Surrogate-model predictions

surrogate r2SCAN+rVV10 gives BaAg2(121) (Imma) covered by TaN(100) (Fm-3m) a work of separation of 1.14 J/m^2. surrogate r2SCAN+rVV10 gives ZrSi(001) (Cmcm) covered by Tc(10-10) (P6_3/mmc) a work of separation of 3.94 J/m^2. surrogate r2SCAN+rVV10 gives GeS(100) (Pnma) covered by Cr2AlC(0001) (P6_3/mmc) (remark: this method failed a lab check: work of separation) a work of separation of 2.66 J/m^2. surrogate r2SCAN+rVV10 predicts that P4/mmm TiAl(101) on Im-3m Nb(110) has a work of separation of 3.89 J/m^2. surrogate r2SCAN+rVV10 predicts that HfO2(001) (P4_2/nmc) covered by V3Sb(100) (Pm-3n) (remark: this method failed a lab check: work of separation) has a work of separation of 2.11 J/m^2. surrogate r2SCAN+rVV10 predicts that HoTl(100) (Pm-3m) covered by Cu(111) (Fm-3m) has a work of separation of 2.84 J/m^2. surrogate r2SCAN+rVV10 predicts that Cmcm HfGe2(010) on I4/mmm ZrAl3(101) has a work of separation of 2.68 J/m^2. surrogate r2SCAN+rVV10 gives Pm-3m TiIr3(100) on I41/amd NbBO4(110) (remark: this method failed a lab check: work of separation) a work of separation of 2.5 J/m^2. surrogate r2SCAN+rVV10 predicts that Nb(110) on ZnTiO3(10−14) (remark: this method failed a lab check: a work of adhesion's change between two substrates) has a work of separation of 2.7 J/m^2. surrogate r2SCAN+rVV10 predicts that Hf(10-10) (P6_3/mmc) covered by Co2B(211) (I4/mcm) has a work of separation of 4.68 J/m^2. surrogate r2SCAN+rVV10 predicts that BaTiO3(110) (P4mm) covered by Zr5Ge3(10-10) (P6_3/mcm) (remark: this method failed a lab check: work of separation) has a work of separation of 2.58 J/m^2. surrogate r2SCAN+rVV10 gives Sr(0001) (P6_3/mmc) covered by Nb6C5(110) (C2/m) a work of separation of 2.18 J/m^2. surrogate r2SCAN+rVV10 predicts that Os(0001) on N-terminated Ta2N(11−21) (remark: this method has passed no lab check, and failed one on pairs that react) has a work of separation of 3.6 J/m^2. surrogate r2SCAN+rVV10 gives ScRh3(111) (Pm-3m) covered by YH2(111) (Fm-3m) a work of separation of 2.52 J/m^2. surrogate r2SCAN+rVV10 predicts that InGaP2(100) (P-4m2) [zincblende (110)] covered by Ba3MgNb2O9(10-12) (P-3m1) has a work of separation of 0.84 J/m^2. surrogate r2SCAN+rVV10 predicts that PbSe(111) (Fm-3m) covered by PbTi3O7(001) (P2_1/m) has a work of separation of 0.48 J/m^2.